Surrogate-model predictions

Formula  Functional  Work of separation [J m-2]
CrB-type tantalum monoboride (111) covered by bcc cesium (100)  ML-estimated r2SCAN+rVV10  0.98